# Values estimated by a neural network for known or invented materials

When an AlF3(0001)/NaHoS2(0001) heterostructure is calculated with ML-r2SCAN+rVV10 with HSE06 band edges (remark: 4f levels left out), the valence offset (film less substrate) is -7.25 eV.
We ran ML-r2SCAN+rVV10 with HSE06 band edges on an InS(010)/InP(111)A heterostructure, fit 2 and found that its valence offset (film less substrate) is -0.12 eV.
When a Rb2ZnCl4(010)/MgSe2(100) heterostructure is calculated with ML-r2SCAN+rVV10 with HSE06 band edges, the valence offset (film less substrate) is -2.74 eV.
When 4H SiC(0001)B on F-43m GdSb(110) is calculated with ML-r2SCAN+rVV10 with HSE06 band edges (remark: 4f levels left out), the valence offset (film less substrate) is -1.04 eV.
We ran ML-r2SCAN+rVV10 with HSE06 band edges on a Cu2O(111)/Y6WO12(10-11) heterostructure, fit 3 and found that its valence offset (film less substrate) is 2.48 eV.
When a K3AuO(110)/CaZnF4(001) heterostructure is calculated with ML-r2SCAN+rVV10 with HSE06 band edges, the valence offset (film less substrate) is 6.15 eV.
We ran ML-r2SCAN+rVV10 with HSE06 band edges on a GdVO4(110)/SnO2(110) heterostructure (remark: 4f levels left out) and found that its valence offset (film less substrate) is -0.40 eV.
We ran ML-r2SCAN+rVV10 with HSE06 band edges on an InGaO3(0001)/BAs(110) heterostructure and found that its valence offset (film less substrate) is -3.39 eV.
We ran ML-r2SCAN+rVV10 with HSE06 band edges on a CsCl(110)/MgTe2O5(110) heterostructure and found that its valence offset (film less substrate) is -1.54 eV.
When a PbClF(001)/HfSiSe4(100) [I41/amd] heterostructure is calculated with ML-r2SCAN+rVV10 with HSE06 band edges, the valence offset (film less substrate) is -1.96 eV.
When a RbLaS2(0001)/NdGaO3(100) heterostructure, fit 2 is calculated with ML-r2SCAN+rVV10 with HSE06 band edges (remark: 4f levels left out), the valence offset (film less substrate) is 4.31 eV.
We ran ML-r2SCAN+rVV10 with HSE06 band edges on P63/mmc WSe2(0001) on R-3c TeO3(0001) and found that its valence offset (film less substrate) is 2.84 eV.
We ran ML-r2SCAN+rVV10 with HSE06 band edges on a La2Zr2O7(110)/BaSnO3(100) heterostructure and found that its valence offset (film less substrate) is -0.02 eV.
We ran ML-r2SCAN+rVV10 with HSE06 band edges on a Mg3Sb2(0001)/SnS(100) heterostructure and found that its valence offset (film less substrate) is 0.96 eV.
We ran ML-r2SCAN+rVV10 with HSE06 band edges on I41/amd TbAsO4(100) on I41/amd CaCrO4(100) (remark: 4f levels left out) and found that its valence offset (film less substrate) is -0.10 eV.
We ran ML-r2SCAN+rVV10 with HSE06 band edges on a LiC(011)/TiO2(101) [P42/mnm] heterostructure and found that its valence offset (film less substrate) is -0.03 eV.
When a RuSe2(100)/InP(100) heterostructure is calculated with ML-r2SCAN+rVV10 with HSE06 band edges, the valence offset (film less substrate) is -0.27 eV.
When P-4m2 InGaP2(100) [zincblende (110)] on Pbam Pb3O4(100) is calculated with ML-r2SCAN+rVV10 with HSE06 band edges, the valence offset (film less substrate) is 0.86 eV.
When P63mc CdSe(0001)A on I4/mmm Na2HgO2(110) is calculated with ML-r2SCAN+rVV10 with HSE06 band edges, the valence offset (film less substrate) is 1.17 eV.
We ran ML-r2SCAN+rVV10 with HSE06 band edges on a Rb2S3(110)/Ba3P4(100) heterostructure and found that its valence offset (film less substrate) is -0.93 eV.
We ran ML-r2SCAN+rVV10 with HSE06 band edges on a Ba2Bi2O5(100)/KPrS2(10-14) heterostructure (remark: 4f levels left out) and found that its valence offset (film less substrate) is -0.30 eV.
We ran ML-r2SCAN+rVV10 with HSE06 band edges on a rhombohedral InSe(0001)/Si(100) heterostructure, fit 2 and found that its valence offset (film less substrate) is 0.03 eV.
When a SrIn2O4(001)/Si2CN4(100) heterostructure is calculated with ML-r2SCAN+rVV10 with HSE06 band edges, the valence offset (film less substrate) is -0.83 eV.
When a CdO(100)/HfS3(001) heterostructure, fit 2 is calculated with ML-r2SCAN+rVV10 with HSE06 band edges, the valence offset (film less substrate) is 0.91 eV.
When a SrCu2O2(100)/SrTiO3(110) heterostructure, fit 2 is calculated with ML-r2SCAN+rVV10 with HSE06 band edges, the valence offset (film less substrate) is 1.93 eV.
When Fm-3m Ar(110) on C2/m As2Te3(001), fit 2 is calculated with ML-r2SCAN+rVV10 with HSE06 band edges, the valence offset (film less substrate) is -6.09 eV.
We ran ML-r2SCAN+rVV10 with HSE06 band edges on an InSb(111)B/rhombohedral Al2O3(0001) heterostructure and found that its valence offset (film less substrate) is 2.90 eV.
When P42/mmc PtS(110) on Pbam Bi2Al4O9(100) is calculated with ML-r2SCAN+rVV10 with HSE06 band edges, the valence offset (film less substrate) is 1.76 eV.
We ran ML-r2SCAN+rVV10 with HSE06 band edges on a Ga2AsP(112) [zincblende (110)]/AgInS2(101) heterostructure and found that its valence offset (film less substrate) is 0.64 eV.
When a hexagonal GaN(11-20)/HgCdTe2(100) [zincblende (110)] heterostructure is calculated with ML-r2SCAN+rVV10 with HSE06 band edges, the valence offset (film less substrate) is -1.32 eV.
We ran ML-r2SCAN+rVV10 with HSE06 band edges on a GdScO3(110)/CuAlS2(101) heterostructure (remark: 4f levels left out) and found that its valence offset (film less substrate) is -2.32 eV.
When a SiSe2(010)/InGaSb2(001) [zincblende (100)] heterostructure is calculated with ML-r2SCAN+rVV10 with HSE06 band edges, the valence offset (film less substrate) is -2.35 eV.